Estimated by a model fitted to DFT

## Pnna SnWO4(010) on R-3m RbLuSe2(10-14)
estimated r2SCAN+rVV10 results
work of separation W$_{sep}$: 0.37 J m⁻²

## hexagonal Mn$_5$Ge$_3$(10-10)/cubic Th$_3$P$_4$(110) junction
estimated r2SCAN+rVV10 results
remark: this method failed a lab check: work of separation
work of separation W$_{sep}$: 1.92 J m⁻²

## cubic CoAl(100)/orthorhombic PtGe(101) junction
estimated r2SCAN+rVV10 results
work of separation W$_{sep}$: 4.25 J m⁻²

## C15 MgCu$_2$(110)/δ-Ni$_2$Si(100) junction
estimated r2SCAN+rVV10 results
work of separation W$_{sep}$: 3.64 J m⁻²

## hexagonal Ti(0001)/α-AlAsO$_4$(0001) junction
estimated r2SCAN+rVV10 results
remark: this method failed a lab check: work of separation
work of separation W$_{sep}$: 4.4 J m⁻²

## cubic ZrMo$_2$(111)/fcc Cu(100) junction
estimated r2SCAN+rVV10 results
work of separation W$_{sep}$: 3.99 J m⁻²

## cubic YSb(100)/fcc Pt(110) junction
estimated r2SCAN+rVV10 results
work of separation W$_{sep}$: 2.99 J m⁻²

## corundum-type Mg$_4$Nb$_2$O$_9$(0001)/trigonal BaMg$_2$P$_2$(0001) junction
estimated r2SCAN+rVV10 results
work of separation W$_{sep}$: 1.19 J m⁻²

## P-6m2 TaN(10-10) on Imma NiFe2O4(100) [spinel (110)]
estimated r2SCAN+rVV10 results
remark: this method failed a lab check: work of separation
work of separation W$_{sep}$: 1.35 J m⁻²

## tetragonal WSi$_2$(001)/orthorhombic BaPd(010) junction
estimated r2SCAN+rVV10 results
work of separation W$_{sep}$: 1.74 J m⁻²

## tetragonal Zr$_3$Te(101)/α-Ga(111) junction
estimated r2SCAN+rVV10 results
work of separation W$_{sep}$: 2.57 J m⁻²

## cubic LaRu$_2$(110)/rutile IrO$_2$(101) junction
estimated r2SCAN+rVV10 results
work of separation W$_{sep}$: 3.77 J m⁻²

## orthorhombic NiSi(001)/orthorhombic LaAsTe(001) junction
estimated r2SCAN+rVV10 results
remark: this method failed a lab check: work of separation
work of separation W$_{sep}$: 1.35 J m⁻²

## cubic Sr$_3$SnO(100)/cubic LuRh$_2$(100) junction
estimated r2SCAN+rVV10 results
work of separation W$_{sep}$: 2.66 J m⁻²

## perovskite NdRhO$_3$(100)/rhombohedral BiFeO$_3$(11-20) junction
estimated r2SCAN+rVV10 results
work of separation W$_{sep}$: 2.99 J m⁻²

## Pm-3m HoRh(111) on Fm-3m ZrN(100)
estimated r2SCAN+rVV10 results
work of separation W$_{sep}$: 2.66 J m⁻²